Machine-learning estimates, not calculations

hexagonal BN, Sc–Cd complex (Sc_B–Cd_B)
functional: ML-predicted DFT-HSE06
pairing energy for neutral pair from neutral constituents (isolated defects minus complex): 0.65 eV

monoclinic HfO₂ (space group P2₁/c, No. 14), Y–Li complex (Y_Hf–Li_Hf)
functional: estimated DFT-HSE06
pairing energy for Li_Hf³⁻ + Y_Hf⁻ -> (Li_Hf–Y_Hf)⁴⁻ (isolated defects minus complex): -0.45 eV

monoclinic ZrO₂ (space group P2₁/c, No. 14), F–vacancy complex (Fᵢ–V_Zr)
functional: ML-DFT-HSE06
pairing energy for V_Zr²⁻ + Fᵢ⁻ -> (V_Zr–Fᵢ)³⁻ (isolated defects minus complex): 1.5 eV

quartz (SiO₂) (space group P3₂21, No. 154), Li–Al complex (Li_Si–Al_Si)
functional: estimated DFT-HSE06
pairing energy for Al_Si⁺ + Li_Si⁺ -> (Al_Si–Li_Si)²⁺ (isolated defects minus complex): 1.64 eV

rutile TiO₂ (space group P4₂/mnm, No. 136), F–La complex (Fᵢ–La_Ti)
functional: ML-predicted DFT-HSE06
pairing energy for La_Ti⁰ + Fᵢ⁰ -> (La_Ti–Fᵢ)⁰ (isolated defects minus complex): 1.02 eV

zinc-blende CdTe (space group F4̄3m, No. 216), Cr–K complex (Crᵢ–K_Cd)
functional: surrogate DFT-HSE06
pairing energy for Fermi level at the valence band maximum (isolated defects minus complex): 0.8 eV

wurtzite ZnO (space group P6₃mc, No. 186), Cd–Br complex (Cd_Zn–Br_O)
functional: ML-DFT-HSE06
pairing energy for neutral pair from neutral constituents (isolated defects minus complex): 0 eV

wurtzite AlN (space group P6₃mc, No. 186), Ti–As complex (Ti_Al–As_N)
functional: ML-DFT-HSE06
pairing energy for As_N⁰ + Ti_Al⁰ -> (As_N–Ti_Al)⁰ (isolated defects minus complex): 0.49 eV

4H-SiC (space group P6₃mc, No. 186), Zn–Ta complex (Zn_C–Ta_Si)
functional: estimated DFT-HSE06
pairing energy for Fermi level at the conduction band minimum (isolated defects minus complex): 0.8 eV

zinc-blende ZnSe (space group F4̄3m, No. 216), La–Ga complex (La_Zn–Ga_Zn)
functional: ML-predicted DFT-HSE06
pairing energy for Ga_Zn⁻ + La_Zn⁺ -> (Ga_Zn–La_Zn)⁰ (isolated defects minus complex): 0.52 eV

CaF₂ (space group Fm3̄m, No. 225), Zn–Br complex (Zn_Ca–Br_F)
functional: surrogate DFT-HSE06
pairing energy for Fermi level in the middle of the gap (isolated defects minus complex): 1.27 eV

β-Si₃N₄, C–Sc complex (Cᵢ–Sc_Si)
functional: ML-DFT-HSE06
pairing energy for Fermi level at the valence band maximum (isolated defects minus complex): 1.33 eV

zircon (ZrSiO₄), Se–N complex (Se_O–N_O)
functional: estimated DFT-HSE06
pairing energy for N_O⁴⁺ + Se_O⁺ -> (N_O–Se_O)⁵⁺ (isolated defects minus complex): 0.83 eV

rutile GeO₂ (space group P4₂/mnm, No. 136), Hf–C complex (Hf_Ge–C_O)
functional: estimated DFT-HSE06
pairing energy for C_O⁶⁺ + Hf_Ge⁰ -> (C_O–Hf_Ge)⁶⁺ (isolated defects minus complex): 0.21 eV

cubic BAs (space group F-43m), Ge on B's site next to Sn on B's site
functional: surrogate DFT-HSE06
pairing energy for neutral pair from neutral constituents (isolated defects minus complex): -0.55 eV

monoclinic Ga₂O₃, Cu–Zn complex (Cuᵢ–Zn_Ga)
functional: estimated DFT-HSE06
pairing energy for Zn_Ga⁻ + Cuᵢ²⁺ -> (Zn_Ga–Cuᵢ)⁺ (isolated defects minus complex): 1.23 eV